These calculated values have been blurred a little, so none is exact.

Evaluating the relative energy when substituting for Ge in the first Ge atomic layer (main interface site = 0) for lead occupying the germanium site at the interface of GaAs grown on (001)-oriented germanium (1.55×10¹⁴ per cm²) with approximate HSE06 gives about 0.03 eV.
Using approximate HSE06, we find that the double donor level (+2/+1) above E_v for selenium at a substitutional site in silicon is about 0.22 eV.
Q: What is the approximate r2SCAN energy change on moving the impurity from the main interface site to the In site in the bulk of In0.5Ga0.5As for B substituting for Al, Ga or In at the In0.5Al0.5As/In0.5Ga0.5As(001) interface (1.44×10¹⁴ per cm²)? A: 0.02 eV.
For a system consisting of Pca21 ZrO2(110) on Fm-3m GeTe(110), the approximate r2SCAN+rVV10 with HSE06 band edges conduction-band edge of ZrO2 above that of GeTe is about 1.3 eV.
Here the strongest segregation energy for Nb in Pt at 400 K is given by approximate r2SCAN as about 0.08 eV.
If approximate r2SCAN+rVV10 with HSE06 band edges is used for a ZrO2(100) (P4_2/nmc)/BeAl2O4(101) (Pnma) junction, the resulting valence-band edge of ZrO2 above that of BeAl2O4 is about 1.48 eV.
